As2 K5 P1 Sn1 [P2_1/c, monoclinic] by ML-r2SCAN+rVV10 => average lattice thermal conductivity κ_L at 300 K without isotope scattering (Boltzmann transport equation, r2SCAN) 0.53 W/(m K)
Ni4 Pt2 V3 [Immm, orthorhombic] by ML-DFT-r2SCAN => estimated band gap 0.00 eV
Mg3 O7 Pb1 Sn1 [P-3m1, trigonal] by ML-r2SCAN+U => m_h* 3.5 m₀
LiTaAs4 [Imm2] by ML-DFT-r2SCAN => unscreened plasma frequency 2.99 eV